amorphous Se-P-Ge-Te (28 at.% P, 22 at.% Ge and 12 at.% Te, balance Se) | ML-r²SCAN with HSE06's shift (remark: a learned potential made the glass; this method failed a lab check) | estimated band gap energy by the Tauc method 1.09 eV
amorphous titanium silicon lanthanum oxide (Ti0.76Si0.18La0.06O1.97) | ML-r²SCAN with HSE06's shift (remark: a learned potential made the glass; this method failed a lab check) | estimated band gap energy by the Tauc method 4.16 eV